Learned estimates of DFT results for materials that may not exist (not calculations).

Ba3In6Te6Se8S14 (space group Cccm) was studied in ML-r²SCAN+rVV10, where its G-modulus equals 14.5 GPa.
Within ML-r²SCAN+rVV10, a-SiO2–Ta2O5 (78 mol% SiO2, 22 mol% Ta2O5) (remark: a learned potential made the glass) is found to have a Young's modulus of 69 GPa.
Within ML-r²SCAN on a learned potential's paths, migration of the Co interstitial in FeCo3 (space group I4/mmm) (path: the easiest) is found to have a diffusion energy barrier of 0.23 eV.
A Li dopant on a Cd site (Li_Cd) in CdCO2 (space group R-3m) was studied in ML-DD-RSH-CAM (remark: further charges may be stable), where its (0/−1) thermodynamic transition level above the valence band edge equals 1.49 eV.
a-Si0.43Y0.3Mg0.27O1.46N0.08 was studied in ML-r²SCAN (remark: a learned potential made the glass), where its predicted bandgap energy with band tails included equals 4.03 eV.
Within ML-r²SCAN, Sr3Ag2B6PbO16 (space group C2) is found to have a hole effective mass m_h* of 5.6 m_e.
AgTaTeO6 (space group P-31c) was studied in ML-r²SCAN, where its conduction-band effective mass equals 0.59 m_e.
Within ML-r²SCAN, Ba2PdCo3 (space group Pmm2) is found to have an unscreened plasma frequency of 2.09 eV.
Within ML-r²SCAN+rVV10, C14H17FN2O2S (space group P2_1) is found to have a hole effective mass m_h* of 11.0 m_e.
SiFe2(AsO4)3 (space group C2/c) was studied in ML-r²SCAN+U, where its predicted E_g equals 1.34 eV.
Within ML-HSE, a Mo dopant on a Ta site (Mo_Ta) in YTaO4 (yttrium tantalate) (space group P2/c) (remark: further charges may be stable) is found to have a (+1/0) thermodynamic transition level above the valence band edge of 3.25 eV.
A neutral Pd vacancy in LaPd4Ge2 (space group I4/mmm) (Pd-rich) was studied in ML-r²SCAN, where its formation enthalpy equals 0.93 eV.
Within ML-r²SCAN+rVV10, the (110) surface of Rb2SnTe5 (space group I4/mcm) is found to have a surface formation energy of 0.28 J m⁻².
Sr5Ca2Au3 (space group R3m) was studied in ML-r²SCAN, where its heat of formation equals -0.51 eV per atom.
Sb on Sn's site in TiSnO4 (space group I41md) was studied in ML-r²SCAN with HSE06 band edges (remark: further charges may be stable), where its (+1/0) thermodynamic transition level above the valence band edge equals 3.11 eV.
The (010) surface of K5CuNi2In2O10 (space group P1) was studied in ML-r²SCAN, where its surface formation energy equals 0.49 J m⁻².